{"formula": "H₂₀C₂₂Br₂N₂O₇", "sg": "P2₁", "xc": "ML-r2SCAN+rVV10 shifted to the HSE06 gap", "estimated absorption edge offset above Eg [eV]": 0.044}
{"formula": "Fe₃MgF₈", "sg": "P1", "xc": "ML-r2SCAN+U shifted to the HSE06 gap", "estimated absorption edge offset above Eg [eV]": 1.651}